Surrogate-model predictions (not first-principles results)

compound	space group	theory	remark	predicted bandgap energy [eV]
Ca6TbMgOsO11	P-1	ML-HSE06+D3	4f levels left out	2.8
RuPb	P213	ML-HSE06	-	0.0
Ba16MoTe7O40	P-1	ML-HSE06	-	4.1
Mg17Ni3O20	I4/m	ML-HSE06	-	5.1
SrLu2Se5S5	P1	an ML model of an optimally tuned hybrid with spin-orbit coupling	-	2.0
Li2AuMgSb2	I-42d	ML-HSE06	-	0.0
Y4ScS5	I4/mmm	ML-HSE06	-	0.0
Rb4CaCl6	R-3c	ML-HSE06	-	6.4
AgBe2AlTe4	I-42m	ML-HSE06	-	2.4
CuHg2ScS4	I-42m	ML-DD-RSH-CAM with spin-orbit coupling	-	1.9
BaCu4SeS2	P4/mmm	ML-GW (G0W0@r2SCAN)	-	0.6
AgC2N3	P3121	ML-HSE06	-	4.3
Ag2MoO4	Cmce	ML-G0W0 with spin-orbit coupling	-	3.2
Na4WSe4S	P212121	ML-DD-r2SCANH	-	2.4
Rb2CdBr2Cl2	I4/mmm	ML-HSE06	-	4.1
Fr2Na9Al5H22	R-3	ML-HSE06	-	3.0
Al4ZnSiNiGeO12	R-3	ML-HSE06	-	5.6
GaSe2	P21/c	ML-DD-RSH-CAM with spin-orbit coupling	-	2.3
Sc2Te3	C2/m	ML-HSE06	-	0.6
InSbS4	I4/m	ML-HSE06	-	1.4
LiMgScCl6	P21/c	ML-HSE06	-	5.2
Fr2SrCa2Zr2F14	P3	ML-HSE06	-	1.9
Sr3NiTa2O9	P-3m1	ML-HSE06	-	4.7
RbScGeTe3	Pnnm	ML-HSE06	-	1.3
Li7Cu16InO32	P2	ML-HSE06	-	1.4
Cr3Mo2WO18	P-1	ML-HSE06	-	3.1
Rb4Mg3H10	I4/mmm	ML-HSE06	-	4.2
Y3AlSb4	R3m	ML-HSE06	-	0.0
NaAuBr3	Cmc21	ML-HSE06	-	0.6
C26H36MnN2O14	P-1	ML-HSE06	-	3.0
MnSbSe2Cl	C2/m	ML-HSE06	-	1.9
Pa3PuO8	Pm-3m	ML-HSE06	-	0.0